Machine-learning estimates, not calculations

According to estimated HSE06, the Al_Ti-Si_Ti pair in tetragonal SrTiO3 has a binding energy for Al_Ti(+1) + Si_Ti(0) → Al_Ti–Si_Ti(+1) of 0.21 eV.
At the estimated HSE06 level, O on C's site next to S on C's site in 3C-SiC shows a pair binding energy for a Fermi level at mid-gap of -0.91 eV.
According to surrogate HSE06, a nearest-neighbor pair of a Re_Sc substitution and Fe on the Sc site in cubic Sc2O3 in Ia-3 (remark: shallow levels aren't counted) has a +3/+2 ionization level above the VBM of 1.45 eV.
According to ML-estimated HSE06, Ge on Si's site next to interstitial Mn in β-Si3N4 (remark: shallow levels aren't counted) has a 0/-1 ionization level above the VBM of 4.02 eV.
At the ML-estimated HSE06 level, the Sb_Mo-Ta_Mo complex in 2H-MoS2 in P63/mmc shows a binding energy evaluated at the valence band's top of -0.15 eV.
According to ML-HSE06 hybrid DFT, the complex formed by a Cl interstitial and a vanadium interstitial in A-type La2O3 has a pairing energy (neutral pair from neutral constituents, isolated defects minus complex) of 2.07 eV.
At the ML-predicted HSE06 level, Ge on Si's site next to a vacancy of Si in hafnon (HfSiO4) shows a reaction energy gain for Ge_Si(0) + v_Si(-1) → Ge_Si–v_Si(-1) of 0.06 eV.
According to estimated HSE06, the O_F-Zr_Ca pair in fluorite CaF2 has an energy released by the reaction O_F(-1) + Zr_Ca(+1) → O_F–Zr_Ca(0) of 1.12 eV.
According to ML-estimated r2SCAN, vacancy-mediated Si diffusion in C in Fd-3m (diamond-cubic, on C's site, paired with a vacancy of C, charge -1) has a long-range migration barrier of 7.51 eV.
At the estimated HSE06 level, one Na atom in an interstitial position immediately neighbouring P on the Si sublattice in α-quartz SiO2 shows a binding energy at E_F = the conduction band's bottom of 0.53 eV.
According to ML-estimated HSE06, O at an interstitial site and Au substituting for Si on neighbouring sites in zinc-blende SiGe in F-43m (an ordered alloy) has a binding energy of the 0 complex of 0.32 eV.
According to ML-predicted HSE06, the Ga_As-H_i pair in cubic BAs has a pair binding energy at total charge -1 of 1.58 eV.
At the surrogate HSE06 level, substitutional Be on the Al sublattice paired with Be at a La site in rhombohedral LaAlO3 shows a reaction energy gain for Be_Al(-1) + Be_La(-3) → Be_Al–Be_La(-4) of -0.22 eV.
At the surrogate HSE06 level, Te on O's site next to Zn on Cu's site in cuprite Cu2O shows a complex binding energy for total charge +1 of 0.34 eV.
At the ML-estimated HSE06 level, sulfur migration by the interstitial mechanism in ZrSiO4 in I41/amd (zircon-type, charge +2) shows an energy barrier for diffusion (excluding formation) of 1.43 eV.
According to ML-HSE06, interstitial vanadium diffusion in ZrO2 (zirconium oxide) in P2_1/c, monoclinic (monoclinic, q=+5) has a migration barrier of 1.99 eV.
At the ML-HSE06 level, F on N's site next to Ti on B's site in hexagonal BN shows a charge-conserving binding energy for F_N(0) + Ti_B(0) → F_N–Ti_B(0) of 2.27 eV.
According to ML-predicted HSE06, a single As atom replacing O with substitutional Si on the Sn site as its nearest neighbour in tetragonal rutile SnO2 (remark: shallow levels aren't counted) has a location of ε(+5/+3) above the valence band edge of 1.01 eV.
According to surrogate HSE06, vacancy-assisted Ca on Cd sites (with V_Cd) [-2] in CdTe in F-43m (zinc-blende) has a migration energy of 1.27 eV.
According to estimated HSE06, the Re_W-Y_W complex in bulk 2H-WS2 (remark: shallow levels aren't counted) has a 0/-1 level, VBM-referenced of 0.24 eV.
According to surrogate HSE06, a single Li interstitial as a nearest neighbour of Se at a site normally held by N in wurtzite GaN has a neutral-state association energy of -0.35 eV.
According to surrogate HSE06, a complex of the Ti_Hf substitutional defect and Mn occupying one Hf site at nearest-neighbour separation in monoclinic HfO2 (remark: shallow levels aren't counted) has a transition level above valence band (+2/+1) of 0.51 eV.
According to estimated HSE06, the nearest-neighbour pair of the H_i defect and one C atom in an interstitial position in β-Ga2O3 has a complex binding energy, C_i(+1) + H_i(+1) → C_i–H_i(+2) of -0.19 eV.
At the surrogate HSE06 level, Zn on Al's site next to interstitial Ni in θ-Al2O3 (remark: shallow levels aren't counted) shows a depth of the +1/0 level below the CBM of 3.72 eV.
According to estimated HSE06, an Al atom occupying a Ge site paired with In replacing a Ge atom in α-Ge (remark: shallow levels aren't counted) has a 0/-1 level, VBM-referenced of 0.15 eV.
According to ML-predicted HSE06, a nearest-neighbor pair of oxygen substituting for titanium and hafnium substituting for titanium in rutile TiO2 in P42/mnm has a reaction energy gain for Hf_Ti(0) + O_Ti(-1) → Hf_Ti–O_Ti(-1) of 0.22 eV.
At the ML-estimated HSE06 level, P in place of one As atom beside a P_As substitution in zinc-blende GaAs shows a binding energy for P_As(0) + P_As(0) → P_As–P_As(0) of -0.01 eV.
According to ML-HSE06, a complex of a tin atom occupying a zinc site and a manganese interstitial in wurtzite ZnO in P63mc has an energy released by the reaction Sn_Zn(+2) + Mn_i(+2) → Sn_Zn–Mn_i(+4) of -1.7 eV.
At the ML-HSE06 level, As at an In site next to a F_O substitution in bixbyite In2O3 (remark: shallow levels aren't counted) shows a E(+3/+1) − E_VBM of 1.81 eV.
According to estimated HSE06, a complex of copper on the indium site and substitutional oxygen on the phosphorus sublattice in zinc-blende InP in F-43m (remark: shallow levels aren't counted) has an energy of the 0/-1 transition above the valence band top of 0.18 eV.
According to ML-predicted HSE06, the O vacancy in the first coordination shell of one W atom in place of a host Zr atom in Hf0.5Zr0.5O2 in hafnia's polar orthorhombic form, with Hf and Zr in alternate (001) planes (remark: shallow levels aren't counted) has a charge transition level (0/-1) below the conduction band minimum of 1.09 eV.
According to ML-predicted HSE06, one I atom in place of a host Sb atom and a single Si atom replacing Ga side by side in zinc-blende GaSb in F-43m (remark: shallow levels aren't counted) has a transition level above valence band (+1/-1) of 0.67 eV.